Rb2SeS2 in Cmc21 was studied in ML-r²SCAN+rVV10 shifted to the HSE06 gap, where its n(0) equals 2.13.
Sc3RuN2Ge3 in Amm2 was studied in ML-r2SCAN, where its elastic stiffness constant C66 equals 95.9 GPa.